At the ML-r2SCAN level, TiPdGe on GaAs(110) shows an interface energy of 0.84 J/m². At the ML-r2SCAN level, cubic Ti3Sn5 (I4132, no. 214) shows a plasma frequency of 2.16 eV. According to ML-r2SCAN+rVV10 with HSE06 band edges, TaSe2/single-layer GaS (remark: this method failed a lab check) has an electron barrier of 1.95 eV. According to ML-r2SCAN, monoclinic Y5Nb6Zn4Ga10Ag (C2/m, no. 12) has a formation energy of -0.49 eV per atom. At the ML-r2SCAN level, triclinic Tl2YV2Se6 (P-1, no. 2) shows a hole mass of 1.76 m_e. At the ML-r2SCAN with HSE06 band edges level, the interface between RuSb and AlAs(001) (remark: this method failed a lab check) shows an electron barrier of 1.00 eV. According to ML-r2SCAN, Mn4Pb (I4/m) has a shear modulus of 32.7 GPa. According to ML-r2SCAN+rVV10, HgIn2SnP4 (P21/c) has a shear modulus of 31.4 GPa. At the ML-r2SCAN+rVV10 with HSE06 band edges level, I4mm BaSrTi2O6(110) [perovskite (100)] on Cmcm La3TaO7(100) shows a valence offset (film less substrate) of -0.17 eV. At the ML-r2SCAN level, the (112) face of tetragonal Hf4GaGe (I422, no. 97) shows a work function of 3.77 eV. At the ML-r2SCAN level, rhombohedral YIrF6 (R-3, no. 148) shows a hole mass of 15.3 m_e. At the ML-r2SCAN level, NiSn deposited on amorphous Al2O3 (remark: a learned potential made the glass) shows a unrelaxed work of separation of 0.31 J/m². According to ML-r2SCAN, Ir in the Mo matrix (T = 600 K) has a free energy of segregation to grain boundaries of -1.28 eV. At the ML-r2SCAN+rVV10 with HSE06 band edges level, Rh(001) on SnO2(110) (rutile structure) shows an electron barrier of 0.10 eV. According to ML-r2SCAN, the (011) face of monoclinic Sr3Ba3HfSn5O18 (P21/m, no. 11) has an ionization potential of 4.89 eV. According to ML-r2SCAN, tetragonal MgHfPd4Mn2 (P4/mmm, no. 123) has a plasma frequency of 4.67 eV. At the ML-r2SCAN+rVV10 with HSE06 band edges level, HfN(100)/single-layer MoS2 (remark: this method failed a lab check) shows an electron barrier of 0.32 eV. According to ML-r2SCAN+rVV10, C4H3O2N2I (I41/a) has a predicted band gap of 3.06 eV. At the ML-r2SCAN level, triclinic Ba2MnAlN3 (P1, no. 1) shows a hole mass of 3.3 m_e. At the ML-r2SCAN level, orthorhombic AgHg2GaF8 (Fdd2, no. 43) shows an electronic permittivity by r2SCAN of 3.21. At the ML-r2SCAN+U level, tetragonal Li7Fe11O20 (I-4c2, no. 120) shows a mean electron effective mass of 2.9 electron masses. At the ML-r2SCAN level, monoclinic BaVSe4 (Pc, no. 7) shows a hole mass of 2.36 m_e. According to ML-HSE06, rhombohedral LaFe3(AlO3)4 (R32, no. 155) has an electronic permittivity of 4.31. At the ML-HSE06 + spin-orbit coupling level, Al0.6875Ga0.3125P0.625Sb0.375/Al0.5625Ga0.4375As on GaAs0.75P0.25(001) (remark: this method failed a lab check) shows a hole barrier from the first layer into the second of 0.40 eV. At the ML-PBEsol + spin-orbit coupling level, tetragonal Ca2Pd (I4/mcm, no. 140) shows a resistivity at 300 K of 14.5 μΩ cm. At the ML-r2SCAN with HSE06 band edges level, a Cu_V center in orthorhombic Cu3VSe2S2 (Cmm2, no. 35) (remark: further charges may be stable) shows a transition level above valence band (+1/0) of 0.28 eV. At the ML-r2SCAN level, a neutral V_Zn center in monoclinic Ba6ZnN2 (C2/m, no. 12) (μ_Zn at the Zn-rich limit) shows a formation energy of 0.37 eV. At the ML-r2SCAN level, CaBePF (R-3m) shows a predicted band gap of 1.85 eV. According to an ML model of the study of adsorption in HSE06 (starting from r2SCAN+rVV10's structures), the (100) face of triclinic RuW2Se4 (P-1, no. 2) has an adsorption energy of CO by HSE06 of -0.96 eV. According to ML-r2SCAN, the (100) face of monoclinic RbGdP4O12 (P21/c, no. 14) has a surface energy of 0.42 J/m². According to ML-r2SCAN, Sn3Zn deposited on amorphous ZrO2 (remark: a learned potential made the glass; this method failed a lab check) has an effective work function of 4.19 eV. According to ML-r2SCAN+rVV10, LiCdInSe3 (P4/nnc) has a bulk modulus of 31.8 GPa.